Estimated by a model fitted to DFT

Pm-3m CoGa(110)/Pm-3m LaPb₃(110) / surrogate r²SCAN+rVV10 / work of interfacial separation 1.86 J m⁻²
R-3 CrCl₃(0001)/P2₁2₁2₁ GeF₂(101) / surrogate r²SCAN+rVV10 / work of interfacial separation 0.2 J m⁻²
P4/mmm FePt(001) on P21/m PbTi3O7(001) / surrogate r²SCAN+rVV10 (remark: this method failed a lab check: work of separation) / work of interfacial separation 2.07 J m⁻²
film of Cr(110) on V-terminated V₂AlC(0001) (211 MAX structure) / surrogate r²SCAN+rVV10 (remark: this method has passed no lab check, and failed one on pairs that react) / work of separation (WoS) 5.16 J m⁻²